ML-DFT (r2SCAN) gives MnSr2F7 (C2/m) a valence-band hole effective mass of 19.4 m0.

ML-hybrid DFT (HSE06) predicts that NaHWO4 (P2_1/c) has a predicted energy gap of 6.06 eV.

ML-hybrid DFT (HSE06) gives interstitial Ga in GaSiPSe (R3m) (remark: further charges may be stable) a (1+/0) defect level above the top of the valence band of 1.31 eV.

ML-r2SCAN+rVV10 with HSE06 band edges predicts that aluminum(001)/sodium chloride (001) has a barrier height Φ_Bn of 3.25 eV.

ML-DFT (r2SCAN) gives Rb2Ba2Si3O9 (Pc) a clamped-ion dielectric permittivity ε(∞) of 2.69.

ML-DFT (r2SCAN) predicts that Zr3Cu4Ge2 (P-62m) has an electrical resistivity at 300 K of 78 μΩ cm.

ML-r2SCAN+rVV10 with HSE06 band edges gives trigonal lanthanum oxysulfide (0001) on top of rhombohedral NaInSe2(10-11), coincidence cell 2 a hole barrier from La2O2S into NaInSe2 of -0.21 eV.

ML-r2SCAN+rVV10 predicts that monolayer ZrS3 on HfN(100) has an energy per unit area to separate the interface into unrelaxed slabs of 3.63 J/m².

ML-r2SCAN+rVV10 with HSE06 band edges gives a S-on-Sn antisite in ZrSn2S6 (P-31m) (remark: further charges may be stable) a (0/1-) defect level above the top of the valence band of 1.61 eV.

ML-r2SCAN with HSE06 band edges predicts that an IrGa contact on gallium antimonide (110) (remark: this method failed a lab check) has a barrier height Φ_Bn of 0.32 eV.

ML-DFT (r2SCAN) gives strontium zincate (R-3m) a bulk modulus of 73 GPa.

ML-r2SCAN+rVV10 gives monolayer ZrSe2 on Ni(111) an energy per unit area to separate the interface into unrelaxed slabs of 1.33 J/m².